Surrogate-model predictions for known or invented materials (not calculations).

Ga2TeSe4 in I4/m
functional: ML-r2SCAN+rVV10
sound velocity vT (shear mode): 2.15 km s⁻¹

Nb2TiSe in P-62m
functional: ML-r2SCAN meta-GGA
mean vibrational frequency: 186 cm^-1

tetragonal CdZnTe2 (112) [zincblende (110)]/orthorhombic Bi2Al4O9 (010) interface, coincidence cell 2
functional: ML-r2SCAN+rVV10
minimum distance across the interface d_min: 2.04 Å

Al2CdAg3 in P3m1
functional: ML-r2SCAN meta-GGA
imaginary part of the interband dielectric function at 1 eV: 42.4

RhPa5Ge4 in P4/mmm
functional: ML-r2SCAN meta-GGA
elastic tensor component C33: 199 GPa

VTaO5 in P4/nmm
functional: ML-r2SCAN shifted to the HSE06 gap
E_onset (direct absorption, α = 10/μm): 4.40 eV

N55S45 glass (ρ = 2.551 g/cm³)
functional: ML-r2SCAN+rVV10
remark: a learned potential made the glass
bond length averaged over all bonds: 1.863 Å

NbS3 in P21/m, at 300 K
functional: ML-r2SCAN+rVV10
lattice contribution to the thermal diffusivity: 4.1 mm²/s

Mo3BeSe4 in P1
functional: ML-r2SCAN meta-GGA
electron DOS mass mde: 2.9 m_0

ordered Sr0.75Ca0.25O in Pm-3m
functional: ML-HSE06 hybrid DFT
estimated Eg (direct): 4.83 eV

MgCoV2O7 in P-1
functional: ML-r2SCAN+U shifted to the HSE06 gap
long-wavelength Δn: 0.110

Be9FeTiSi2 in I4/mcm
functional: ML-r2SCAN meta-GGA
average interband dielectric loss factor ε″ over the 800–2500 nm band: 33.4

TaZrCr3O9 in P21
functional: ML-r2SCAN+SOC
spin-splitting parameter α of the conduction band: 0.0925 eV Å

Rh3Al2Fe3 in Pmmm
functional: ML-r2SCAN meta-GGA
maximum Drude plasma frequency: 4.01 eV

CdCu2GeSe2S2 in Fmm2, Ni_Cu, in the growth regime where the defect forms most readily
functional: ML-r2SCAN with HSE06 band edges
remark: further charges may be stable
formation energy at the VBM for charge state -1: 2.20 eV

ordered Nb0.75Ta0.25Re2 in Immm
functional: ML-r2SCAN meta-GGA
universal anisotropy: 0.248